Rough figures, taken from calculations and perturbed at random

α-Al2O3 (R-3c), nearest-neighbour pair of substitutional F on the O site and one Ga atom in place of a host Al atom
functional: approximate HSE06
remark: some electrons of Ga_Al(-2) may be the host's own
energy lowering upon pairing, F_O(+1) + Ga_Al(-2) → F_O–Ga_Al(-1): 2.18 eV

monoclinic HfO2 (P21/c), interstitial H next to interstitial N
functional: approximate HSE06
remark: H_i–N_i(-2) can rearrange into a lower defect; the host may rearrange around H_i–N_i(-2); H_i–N_i can rearrange into a lower defect; N_i(-3) can rearrange into a lower defect; the host may rearrange around N_i(-3); N_i can rearrange into a lower defect
pair binding energy at total charge -2: 1.66 eV